These calculated values have been blurred a little, so none is exact

{"compound": "ferroelectric orthorhombic HfO2", "system": "complex of Al at a Hf site and Ta in place of one Hf atom", "method": "approximate HSE06", "binding energy (positive if they attract) (Al_Hf(-1) + Ta_Hf(-1) → Al_Hf–Ta_Hf(-2)) [eV]": -0.26}
{"compound": "4H-SiC", "system": "B_C-N_C complex", "method": "approximate HSE06", "charge-neutral pair binding energy [eV]": 3.26}
{"compound": "α-Al2O3", "system": "Ga on Al's site next to Ga on Al's site", "method": "approximate HSE06", "remark": "some electrons of Ga_Al–Ga_Al(-2) may be the host's own; some electrons of Ga_Al(-2) may be the host's own", "charge-conserving binding energy for Ga_Al(-2) + Ga_Al(0) → Ga_Al–Ga_Al(-2) [eV]": 0.27}
{"compound": "cubic Y2O3", "system": "nitrogen substituting for oxygen beside calcium at an yttrium site", "method": "approximate HSE06", "binding energy (positive if they attract) (between neutral defects) [eV]": 1.29}